| formula | space group | functional | specific isochoric heat capacity cv at T = 298 K [J g⁻¹ K⁻¹] |
|---|---|---|---|
| Ag2Nd2HfS6 | P-31m, no. 162 | ML-r2SCAN | 0.294 |
| Ti3Si3Ni28Os | P2/m, no. 10 | ML-r2SCAN | 0.383 |
| Ti3(PO4)2 | P21/c, no. 14 | ML-r2SCAN+U | 0.663 |
| PtS | P42/m, no. 84 | ML-r2SCAN | 0.187 |
| Mg2Sn3Se8 | P213, no. 198 | ML-r2SCAN | 0.298 |
| SrCaLaBiO6 | P-4n2, no. 118 | ML-r2SCAN | 0.363 |
| FeBi2Se4 | C2/m, no. 12 | ML-r2SCAN+rVV10 | 0.217 |
| TiV2 | Fd-3m, no. 227 | ML-r2SCAN | 0.470 |